All values below are estimates from a machine-learned model of what the named method would give, not calculations or measurements. Some random noise has been added.

If ML-estimated r2SCAN is used for the H_i defect located at the Si(001)/Pd2B (relaxed from COD 1511294) boundary (remark: an idealized interface), the resulting interface segregation energy (referenced to the dopant inside the semiconductor, negative if the best interface site attracts it) is -1.16 eV.
Question: For Al(001)/ζ-Fe2N-type Mo2C(110) with Mg at a coverage of 0.62 ML between film and substrate (remark: not checked against measurements), what is the relaxed separation work (lower of the values for leaving the impurity on the film or on the substrate) in ML-estimated r2SCAN? Answer: 1.88 J/m².
ML-estimated HSE06 predicts the full dissociation energy (cost of separating the cluster into a vacancy and individual dopants, all neutral) for a complex of one vacancy and two Sb and one Sn on adjoining lattice sites in silicon to be 4.4 eV.
The interfacial dopant segregation energy that ML-estimated r2SCAN assigns to amorphous Zr0.7La0.3O1.85 on Si(001) with an interstitial B atom at the interface (remark: an idealized interface; a learned potential made the glass) is -1.89 eV.
We consider Te substituting for Si sitting between the Sr5Ge3 film and the Si(110) surface (remark: an idealized interface), for which the ML-estimated r2SCAN segregation energy per atom (most stable interface position minus a position inside the semiconductor) is about -2.93 eV.
ML-estimated r2SCAN | a single Sn atom replacing Si located at the SiGe3(001)/amorphous ZrO1.71N0.19 boundary (remark: an idealized interface; a learned potential made the glass) | energy of segregation (dopant at the optimal interface site minus dopant in the semiconductor) | 0.0 eV
For Te occupying one O site next to S substituting for O in In2O3 (Ia-3), the pairing energy (isolated neutral defects minus neutral pair, positive if bound) expected from ML-estimated HSE06 is 0.3 eV.
For the Mn interstitial with an extra Nb atom between lattice sites as its nearest neighbour in bulk hexagonal BN, ML-estimated HSE06 gives the binding energy (energy released when two neutral defects form a neutral pair) as about 1.62 eV.
We report the ML-estimated HSE06 defect binding energy (pair and separate parts all uncharged, positive means bound) for B substituting for In and the Au interstitial in adjacent positions in the InP (F-43m) lattice as 1.0 eV.
With exchange and correlation described by ML-estimated r2SCAN, the interface segregation energy for a substitutional As atom at the junction of La4Rh3 and Si(111) (remark: an idealized interface) is -1.5 eV.
The value we adopt for the ML-estimated HSE06 neutral binding energy (referenced to the two isolated neutral defects, positive if pairing is favoured) of an added Ni atom on top of the layer immediately neighbouring one N atom adsorbed on the sheet in monolayer WSe2 is 2.8 eV.
In the case of Ce(111) bonded to TiSi2(111) (C54 structure) with 1/3 ML of Mg in between (remark: not checked against measurements), the interfacial work of separation (both surfaces relaxed, impurity retained by the one that binds it more strongly) from ML-estimated r2SCAN is 2.4 J/m².
What does ML-estimated r2SCAN give for the work of separation after relaxation of C49-type HfSi2(111) covered first with Ti at a dose of 2.6e14 cm^-2 and then with Al(001) (remark: not checked against measurements)? about 2.00 J/m2.
